Properties predicted by machine learning for known or invented materials (not first-principles results)

AgIn5S8 (P-42m) / ML-r2SCAN / r²SCAN energy gap without spin-orbit interaction 1.02 eV
Y6Au5Cu (Immm) / ML-r2SCAN / intensity reflection coefficient at 650 nm 55.6 %
Sr3Ca2SnTe4Se2 (P-1) / ML-r²SCAN+rVV10 shifted to the HSE06 gap / absorption coefficient at 589 nm from direct transitions 0.0 per μm
Sn7Co2Au2 (Imm2) / ML-r2SCAN / hyperbolic bandwidth 0.000 eV
Cu2MgGeTe4 (I-42m) / ML-r2SCAN / effective mass of conduction electrons within the a–b plane 0.271 m_e
BaSr2Sb3P3 (Cm) / ML-r²SCAN+rVV10 / solar absorptance of an opaque sample 55.8 %
Ca2Cu2Ge4S7O (Cmcm), (010) slab, from the bulk band edges / ML-HSE06 / electron affinity χ 3.49 eV
RbNGeO3F4 (P-1) / ML-r²SCAN shifted to the HSE06 gap / long-wavelength limit of the optical refractive index n∞ 1.498